Estimated by a model fitted to DFT

Fm-3m RbF(100) on F-43m ZnS(100) by ML-r2SCAN+rVV10 → ideal work of separation 0.6 J/m2
Ni3B(011) (Pnma)/LaN(100) (Fm-3m) by ML-r2SCAN+rVV10 (remark: this method failed a lab check: work of separation) → ideal work of separation 2.4 J/m2
Fd-3m HfW2(111) on I4/mmm BaO2(001) by ML-r2SCAN+rVV10 (remark: this method failed a lab check: work of separation) → ideal work of separation 5.3 J/m2
NaBr(110) (Fm-3m)/CuScS2(11-20) (P3m1) by ML-r2SCAN+rVV10 → ideal work of separation 0.5 J/m2
FePt(001) (P4/mmm)/Ca4P2O(001) (I4/mmm) by ML-r2SCAN+rVV10 (remark: this method failed a lab check: work of separation) → ideal work of separation 1.8 J/m2
Mg(10-10) (P6_3/mmc)/YMg(110) (Pm-3m) by ML-r2SCAN+rVV10 → ideal work of separation 1.7 J/m2
La2BiO2(101) (I4/mmm)/CuAl(10-1) (C2/m) by ML-r2SCAN+rVV10 → ideal work of separation 1.4 J/m2
Sr3Ti2O7(001) (I4/mmm)/AlInP2(112) (P-4m2) [zincblende (110)] by ML-r2SCAN+rVV10 → ideal work of separation 0.8 J/m2
OsSi(100) (P2_13)/Ta3I7(001) (Cmce) by ML-r2SCAN+rVV10 → ideal work of separation 0.9 J/m2
FePd(001) (P4/mmm)/Cu2HgGeS4(001) (I-42m) by ML-r2SCAN+rVV10 (remark: this method failed a lab check: work of separation) → ideal work of separation 2.5 J/m2
CuGaS2(101) (I-42d)/InGaP2(112) (P-4m2) [zincblende (110)] by ML-r2SCAN+rVV10 → ideal work of separation 1 J/m2
TaNi3(010) (Pmmn)/Co2Al9(001) (P2_1/c) by ML-r2SCAN+rVV10 → ideal work of separation 4.7 J/m2